- Cs6PdSe2S8 in I-42d: ML-rev-vdW-DF2 formation energy from the elements -0.81 eV per atom